Estimated by a model fitted to DFT

At the estimated r²SCAN+rVV10 level, I4/mmm KAgO(110) on Cmcm Ta3N5(001) shows an ideal work of separation of 1.79 J m-2.
At the estimated r²SCAN+rVV10 level, PtIn2 (111) [Fm-3m] grown on YMg (100) [Pm-3m] shows an ideal work of separation of 2.45 J m-2.
At the estimated r²SCAN+rVV10 level, CoGe (110) [C2/m] grown on CuI (10-10) [P6_3mc] (remark: this method failed a lab check: work of separation) shows an ideal work of separation of 1.12 J m-2.
According to estimated r²SCAN+rVV10, Fm-3m HoS(100) on Fm-3m LaN(100) (remark: this method failed a lab check: work of separation) has an ideal work of separation of 1.85 J m-2.
According to estimated r²SCAN+rVV10, a W (110)/Li-ended LiAlO2 (101) (γ-LiAlO2 type) stack (remark: this method failed a lab check: a work of adhesion's change between two substrates) has an ideal work of separation of 0.92 J m-2.
According to estimated r²SCAN+rVV10, CuAu (101) [P4/mmm] grown on Li2AgSb (110) [F-43m] (remark: this method failed a lab check: work of separation) has an ideal work of separation of 1.73 J m-2.
At the estimated r²SCAN+rVV10 level, HfB2 (11-20) [P6/mmm] grown on IrO2 (101) [P4_2/mnm] shows an ideal work of separation of 4.05 J m-2.
According to estimated r²SCAN+rVV10, ScGe (111) [Cmcm] grown on ZnSnF6 (01-12) [R-3] (remark: this method failed a lab check: work of separation) has an ideal work of separation of 1.14 J m-2.
According to estimated r²SCAN+rVV10, Mo5Si3 (100) [I4/mcm] grown on NaI (100) [Fm-3m] (remark: this method failed a lab check: work of separation) has an ideal work of separation of 0.74 J m-2.
At the estimated r²SCAN+rVV10 level, CdZnTe2 (001) [P-4m2] [zincblende (100)] grown on CuPN2 (101) [I-42d] shows an ideal work of separation of 1.29 J m-2.
According to estimated r²SCAN+rVV10, P-3m1 Sb2Te(0001) on R-3m Cs2O(0001) (remark: this method failed a lab check: work of separation) has an ideal work of separation of 0.39 J m-2.
According to estimated r²SCAN+rVV10, Nb (110) [Im-3m] grown on K2SO4 (001) [Pnma] (remark: this method failed a lab check: work of separation) has an ideal work of separation of 0.48 J m-2.
At the estimated r²SCAN+rVV10 level, a Zr (0001)/RhSi (110) (FeSi type) stack (remark: this method has passed no lab check, and failed one on pairs that react) shows an ideal work of separation of 3.96 J m-2.
At the estimated r²SCAN+rVV10 level, LaNi2 (100) [Fd-3m] grown on MoB2 (01-12) [R-3m] shows an ideal work of separation of 3.62 J m-2.
At the estimated r²SCAN+rVV10 level, BiSe2 (100) [C2/m] grown on Cu2HgSiTe4 (110) [I-42m] shows an ideal work of separation of 0.64 J m-2.
At the estimated r²SCAN+rVV10 level, NiAs (10-10) [P6_3/mmc] grown on Rb2PtCl6 (110) [Fm-3m] (remark: this method failed a lab check: work of separation) shows an ideal work of separation of 0.3 J m-2.
According to estimated r²SCAN+rVV10, VB (010) [Cmcm] grown on WB (112) [I4_1/amd] has an ideal work of separation of 5.13 J m-2.
At the estimated r²SCAN+rVV10 level, a Cu3Au (111)/Ti-ended Ti5Si3 (10−11) (Mn5Si3 type) stack (remark: this method has passed no lab check, and failed one on pairs that react) shows an ideal work of separation of 3.3 J m-2.
At the estimated r²SCAN+rVV10 level, Fe (110) [Im-3m] grown on NaCl (100) [Fm-3m] (remark: this method failed a lab check: work of separation) shows an ideal work of separation of 0.31 J m-2.
At the estimated r²SCAN+rVV10 level, SrTiN2 (001) [P4/nmm] grown on PbTi3O7 (001) [P2_1/m] shows an ideal work of separation of 1.69 J m-2.
At the estimated r²SCAN+rVV10 level, Ru (10-10) [P6_3/mmc] grown on CdCN2 (01-12) [R-3m] (remark: this method failed a lab check: work of separation) shows an ideal work of separation of 1.46 J m-2.
According to estimated r²SCAN+rVV10, Pm-3m NdZn(100) on P6/mmm YB2(10-11) has an ideal work of separation of 2.41 J m-2.
According to estimated r²SCAN+rVV10, WN (0001) [P-6m2] grown on VN (100) [Fm-3m] has an ideal work of separation of 3.57 J m-2.
According to estimated r²SCAN+rVV10, Co2MnSi (111) [Fm-3m] grown on CuI (110) [F-43m] (remark: this method failed a lab check: work of separation) has an ideal work of separation of 1.59 J m-2.
At the estimated r²SCAN+rVV10 level, Ni2Si (001) [Pnma] grown on SnO2 (101) [P4_2/mnm] (remark: this method failed a lab check: work of separation) shows an ideal work of separation of 2.44 J m-2.
At the estimated r²SCAN+rVV10 level, ScNbO4 (010) [P2/c] grown on Y2Ti2O7 (100) [Fd-3m] shows an ideal work of separation of 1.47 J m-2.
According to estimated r²SCAN+rVV10, As (0001) [R-3m] grown on Ni3P (110) [I-4] has an ideal work of separation of 1.28 J m-2.
According to estimated r²SCAN+rVV10, V3B2 (201) [P4/mbm] grown on Ge (100) [Fd-3m] (remark: this method failed a lab check: work of separation) has an ideal work of separation of 2.89 J m-2.
At the estimated r²SCAN+rVV10 level, NiB (111) [Cmcm] grown on Nd2O3 (01-11) [P-3m1] (remark: this method failed a lab check: work of separation) shows an ideal work of separation of 1.55 J m-2.
At the estimated r²SCAN+rVV10 level, YNi2 (110) [Fd-3m] grown on Sr3BiN (110) [Pm-3m] (remark: this method failed a lab check: work of separation) shows an ideal work of separation of 2.01 J m-2.
At the estimated r²SCAN+rVV10 level, Fm-3m YSb(100) on P-4m2 CdZnTe2(001) [zincblende (100)] (remark: this method failed a lab check: work of separation) shows an ideal work of separation of 0.95 J m-2.
At the estimated r²SCAN+rVV10 level, Pm-3m NbRh3(100) on I4/mmm Gd2BiO2(101) shows an ideal work of separation of 2.36 J m-2.